Neural-network predictions for known or invented materials (not calculations):

rubidium barium protactinium selenide (RbBaPaSe4) [#107] by ML-r²SCANh (remark: without LO-TO splitting) => highest Γ-point phonon frequency 222 1/cm
Rb7O2IBr2 [#139] by ML-r²SCAN+rVV10 => valence-band hole effective mass 1.6 m_e
Cr2B4As8Rh3W4 [P-1] by ML-DFT-r2SCAN => bare plasma frequency ω_pl 1.9 eV
a-SiO2/a-HfO2 heterostructure with a ternary oxide interlayer of 75 cation% La and 25 cation% B by ML-DFT-r2SCAN (remark: a learned potential made the glass; this method failed a lab check; the HfO2 is largely crystalline) => ΔV_T -0.55 V